Estimated by a model fitted to DFT

- Ti₅Te₄(100) on δ-NbN(100): estimated r²SCAN+rVV10 work of separation 0.64 J/m²
- BeSe(110) on hexagonal CdSe(11-20): estimated r²SCAN+rVV10 work of separation 0.2 J/m²
- Fm-3m PbF2(111) on I4/mmm Ba2ZrS4(001): estimated r²SCAN+rVV10 work of separation 0.64 J/m²
- Cu₂GeTe₃(121) on AlB2-type YSi₂(10-11): estimated r²SCAN+rVV10 work of separation 0.95 J/m²
- Pt(100) on Mo₃Ga(100): estimated r²SCAN+rVV10 work of separation 5.67 J/m²
- InBi(001) on Ca₂Si(001): estimated r²SCAN+rVV10 (remark: this method failed a lab check: work of separation) work of separation 0.94 J/m²
- CuMnAs(100) on GaP(100): estimated r²SCAN+rVV10 (remark: this method failed a lab check: work of separation) work of separation 1.79 J/m²
- BaNb₄O₆(001) on CaAg(001): estimated r²SCAN+rVV10 work of separation 1.59 J/m²
- Au(100) on YF₃(010): estimated r²SCAN+rVV10 (remark: this method failed a lab check: work of separation) work of separation 0.38 J/m²
- HgPo(100) on bcc W(100): estimated r²SCAN+rVV10 work of separation 3.18 J/m²
- PtCoO₂(0001) on Nb₃Sn(110): estimated r²SCAN+rVV10 work of separation 6.91 J/m²
- Mo₃Si(100) on Nb₂Se₃(10-1): estimated r²SCAN+rVV10 work of separation 1.95 J/m²
- Pa-3 PdAs2(110) on Pm-3m Ti3AlN(100): estimated r²SCAN+rVV10 work of separation 2.5 J/m²
- Pnma Co2Si(001) on I4/m Nb5Te4(110): estimated r²SCAN+rVV10 work of separation 1.79 J/m²
- P6222 TaGe2(0001) on Pnma BaCu2Se2(101): estimated r²SCAN+rVV10 (remark: this method failed a lab check: work of separation) work of separation 1.52 J/m²
- NbAs(001) on MoN(10-10): estimated r²SCAN+rVV10 work of separation 3.72 J/m²
- HfW₂(111) on HoTl(111): estimated r²SCAN+rVV10 work of separation 3.98 J/m²
- PdP₂O₆(210) on SrCl₂(111): estimated r²SCAN+rVV10 work of separation 1.04 J/m²
- TiAl(101) on Ag(110): estimated r²SCAN+rVV10 work of separation 2.36 J/m²
- Ti₃AlN(100) on Cd(10-11): estimated r²SCAN+rVV10 work of separation 2.09 J/m²
- Pmn21 TaIrTe4(001) on P-4m2 InGaSb2(100) [zincblende (110)]: estimated r²SCAN+rVV10 (remark: this method failed a lab check: work of separation) work of separation 0.28 J/m²
- Ti₂O(01-11) on Zr₂InN(0001): estimated r²SCAN+rVV10 work of separation 3.35 J/m²
- I4/mmm Gd2BiO2(001) on P6/mmm NbB2(0001): estimated r²SCAN+rVV10 work of separation 3.28 J/m²
- LaMg(100) on Pd₃Sn(111): estimated r²SCAN+rVV10 work of separation 2.69 J/m²
- CoPt(001) on Cr₃C(011): estimated r²SCAN+rVV10 work of separation 4.88 J/m²
- V₂GaC(0001) on Sb₂Te(0001): estimated r²SCAN+rVV10 work of separation 2.19 J/m²
- rhombohedral GeTe(11-20) on BeO(10-10): estimated r²SCAN+rVV10 work of separation 0.42 J/m²
- YPt₂(110) on YFeO₃(100): estimated r²SCAN+rVV10 (remark: this method failed a lab check: work of separation) work of separation 2.86 J/m²
- ZrB₁₂(110) on Cu(100): estimated r²SCAN+rVV10 work of separation 3.7 J/m²
- Mo₂GaC(0001) on LiZn(100): estimated r²SCAN+rVV10 work of separation 3.05 J/m²
- Cu₃Au(100) on VIr₃(100): estimated r²SCAN+rVV10 work of separation 5.58 J/m²
- V₃Si(100) on Zr(10-10): estimated r²SCAN+rVV10 work of separation 4.09 J/m²